Surrogate-model predictions for materials that may not exist (not simulated directly)

When MgTiNi2Sb2 in I-42d is calculated with ML-r²SCAN, the static dielectric constant κ is 26.
When CaVSbO6 in P-31c is calculated with ML-HSEsol, the static dielectric constant κ is 20.
When C6H3Br3N2 in Pca21 is calculated with ML-r2SCAN and r2SCAN+rVV10, the static dielectric constant κ is 4.0.
We ran ML-HSEsol on Zn2AgHg2Bi5S16 in P3m1 and found that its static dielectric constant κ is 22.
When Zn9Cu3Ag8O16 in Pc is calculated with ML-r2SCANh, the static dielectric constant κ is 10.
We ran ML-r2SCAN and r2SCAN+rVV10 on ScLuSe3 in R3m and found that its static dielectric constant κ is 16.
We ran ML-r²SCAN on LaAlO3 in R-3 and found that its static dielectric constant κ is 23.
When La3NbO7 in C2221 is calculated with ML-r²SCAN, the static dielectric constant κ is 35.
We ran ML-r2SCAN and r2SCAN+rVV10 on V2GaO5F3 in Fddd and found that its static dielectric constant κ is 13.
When Cu2Ni(PO4)2 in P1 is calculated with ML-r2SCAN and HSE06, the static dielectric constant κ is 8.
We ran ML-r²SCAN on Ca2AlIn2BiO8 in C2/m and found that its static dielectric constant κ is 16.
When Sr2TbSbO6 in P21/c is calculated with ML-r²SCAN, the static dielectric constant κ is 17.
When AsTiO4 in I-4m2 is calculated with ML-r2SCAN+U and HSE06, the static dielectric constant κ is 22.
We ran ML-PBE0 on CaO2 in I4/mmm and found that its static dielectric constant κ is 11.
We ran ML-r²SCAN on Li4Al3Si3O12Cl in P-43n and found that its static dielectric constant κ is 4.9.
When GaVO4 in C2/m is calculated with ML-r2SCANh, the static dielectric constant κ is 24.